Rough figures, taken from calculations and perturbed at random

At the approximate HSE06 level, a complex of substitutional calcium on the gallium site and substitutional arsenic on the nitrogen site (Ca_Ga–As_N) in α-GaN (remark: As_N–Ca_Ga can rearrange into a lower defect) shows a binding energy for n-type limit, E_F = E_c (energy released on pairing) of -0.48 eV.
According to approximate HSE06, a complex of a hydrogen interstitial defect and substitutional hafnium on the germanium site (H_i–Hf_Ge) in hexagonal GeO2 (remark: the host may rearrange around Hf_Ge–H_i(-1)) has a (+/-) thermodynamic transition level below the conduction band edge of 0.81 eV.
According to approximate r2SCAN, diffusion of interstitial titanium in zinc-blende BAs (q = +1, unpaired electrons: 3) (remark: If the spin changes on the way, to 1 unpaired electrons, the barrier in r2SCAN could be as low as 2.75 eV; If the spin changes on the way, to 1 unpaired electrons, the barrier in HSE06 could be as low as 2.76 eV) has a ΔE_m for 3D migration of 3.33 eV.
According to approximate HSE06, a complex of a hydrogen interstitial defect and a missing tin atom (H_i–v_Sn) in rutile SnO2 (remark: v_Sn–H_i(+1) can rearrange into a lower defect; the host may rearrange around v_Sn–H_i(+1); v_Sn–H_i can rearrange into a lower defect; v_Sn(0) can rearrange into a lower defect; the host may rearrange around v_Sn(0); v_Sn can rearrange into a lower defect) has a binding energy for p-type limit, E_F = E_v (energy released on pairing) of 2.12 eV.
At the approximate HSE06 level, a complex of substitutional nitrogen on the carbon site and a carbon-on-silicon antisite defect (N_C–C_Si) in 4H-SiC shows a binding energy for C_Si⁰ + N_C⁺ + e⁻ -> (C_Si-N_C)⁰ (energy released on pairing) of 1.07 eV.
At the approximate HSE06 level, a complex of substitutional nitrogen on the oxygen site and substitutional gallium on the tin site (N_O–Ga_Sn) in alpha-SnO shows a binding energy for neutral pair from neutral constituents (energy released on pairing) of 0.44 eV.
According to approximate r2SCAN, diffusion of interstitial phosphorus in rutile TiO2 (q = +5) (remark: In r2SCAN a form with the displaced host atom further from the guest, or the host further rearranged, lies up to 0.5 eV below the lowest compact form) has a [0 0 1] migration barrier of 1.28 eV.
At the approximate HSE06 level, a complex of substitutional titanium on the silicon site and substitutional germanium on the silicon site (Ti_Si–Ge_Si) in β-Si3N4 in P63/m, #176 (remark: Ge_Si–Ti_Si(-3) has rearranged away from the named sites; some electrons of Ge_Si–Ti_Si(-3) may be the host's own) shows a binding energy for n-type limit, E_F = E_c (energy released on pairing) of -0.98 eV.
At the approximate r2SCAN level, the ruthenium–vacancy pair moving on the copper sublattice in fcc Cu shows a ΔE_m for 3D migration of 1.12 eV.
At the approximate HSE06 level, a complex of substitutional titanium on the hafnium site and substitutional fluorine on the oxygen site (Ti_Hf–F_O) in ferroelectric orthorhombic HfO2 shows a binding energy for F_O⁺ + Ti_Hf⁻ -> (F_O-Ti_Hf)⁰ (energy released on pairing) of 0.4 eV.
According to approximate HSE06, N on S's site next to a vacancy of S in 2H-WS2 in P63/mmc (remark: N_S–v_S(-2) has its parts in two layers) has a binding energy for N_S⁻ + v_S⁻ -> (N_S-v_S)²⁻ (energy released on pairing) of -0.33 eV.
At the approximate HSE06 level, a complex of an oxygen interstitial defect and nitrogen on a lattice site (O_i–N_Ge) in diamond-cubic Ge shows a binding energy for N_Ge⁻ + O_i⁰ -> (N_Ge-O_i)⁻ (energy released on pairing) of 0.89 eV.
According to approximate HSE06, a complex of substitutional sulfur on the oxygen site and substitutional nitrogen on the oxygen site (S_O–N_O) in zincite (ZnO) (remark: N_O–S_O can rearrange into a lower defect) has a binding energy for neutral pair from neutral constituents (energy released on pairing) of 0.38 eV.
According to approximate HSE06, a complex of a hydrogen interstitial defect and a silicon-on-hafnium antisite defect (H_i–Si_Hf) in HfSiO4 in I41/amd, #141 (remark: the host may rearrange around Si_Hf(+2)) has a binding energy for p-type limit, E_F = E_v (energy released on pairing) of 0.29 eV.
According to approximate HSE06, a complex of substitutional yttrium on the aluminum site and substitutional yttrium on the aluminum site (Y_Al–Y_Al) in wurtzite AlN in P63mc, #186 has a binding energy for Y_Al⁰ + Y_Al⁰ + e⁻ -> (Y_Al-Y_Al)⁻ (energy released on pairing) of 0.27 eV.
According to approximate r2SCAN, diffusion of interstitial hydrogen in rhombohedral LaAlO3 (q = -1) has a migration energy for two-dimensional diffusion in the (0 0 1) plane of 1.12 eV.